Machine-learning estimates:

When Ti3NiIr2In2Al [Amm2] is calculated with ML-r2SCAN, the α$_{s}$ (opaque sample) is 43.1 %.
We ran ML-r2SCAN on La3Rh4In2 [C2/m] and found that its α$_{s}$ (opaque sample) is 43.7 %.
We ran ML-r2SCAN on Ca$_{2}$Ni$_{2}$In [Immm, no. 71] and found that its α$_{s}$ (opaque sample) is 39.4 %.
We ran ML-r2SCAN on EuZnAl$_{4}$ [Cmcm, no. 63] and found that its α$_{s}$ (opaque sample) is 32.8 %.
When Pd$_{15}$SiBi$_{4}$ [P4/mmm, no. 123] is calculated with ML-r2SCAN, the α$_{s}$ (opaque sample) is 38.0 %.
We ran ML-r2SCAN on Sc$_{4}$Rh$_{2}$InSi$_{4}$ [C2/m, no. 12] and found that its α$_{s}$ (opaque sample) is 47.9 %.
When Lu2CuAl3 [R-3m] is calculated with ML-r2SCAN, the α$_{s}$ (opaque sample) is 38.0 %.
We ran ML-r2SCAN on Y$_{4}$Cu$_{3}$In [Pmm2, no. 25] and found that its α$_{s}$ (opaque sample) is 40.4 %.
We ran ML-r2SCAN+rVV10 on ordered Ba$_{1.75}$Ca$_{0.25}$CuSn [Cm, no. 8] and found that its α$_{s}$ (opaque sample) is 54.9 %.
When Ti5Mo [Cmmm] is calculated with ML-r2SCAN, the α$_{s}$ (opaque sample) is 40.8 %.
We ran ML-r2SCAN on Sn$_{9}$Ag$_{3}$B$_{5}$ [P-62m, no. 189] and found that its α$_{s}$ (opaque sample) is 31.1 %.
We ran ML-r2SCAN on BaKCu$_{4}$Si$_{2}$ [P-6m2, no. 187] and found that its α$_{s}$ (opaque sample) is 45.8 %.